According to ML-DFT-HSE06, I$_{2}$La$_{2}$Pb (P-3m1) has an estimated band gap of 0.5 eV.
According to ML-DFT-HSE06, CePt2O4 (I41/a) has an estimated band gap of 0.6 eV.
According to ML-DFT-HSE06, In4Al4SbAs7 (P2) has an estimated band gap of 1.4 eV.
According to ML-DFT-HSE06, As$_{2}$MgSn (P-4m2) has an estimated band gap of 0.9 eV.
According to ML-DFT-HSE06, C$_{34}$H$_{28}$CoN$_{4}$O$_{10}$ (P-1) has an estimated band gap of 3.1 eV.
According to ML-DFT-HSE06, InO$_{48}$Pr$_{7}$Y$_{24}$ (R-3) (remark: 4f levels left out) has an estimated band gap of 5.4 eV.
At the ML-GW (G₀W₀@r2SCAN) level, Mg$_{6}$SSe$_{5}$ (C2/m) shows an estimated band gap of 3.7 eV.
At the ML-DFT-HSE06 level, Sb$_{4}$Se$_{7}$ (P-42m) shows an estimated band gap of 0.6 eV.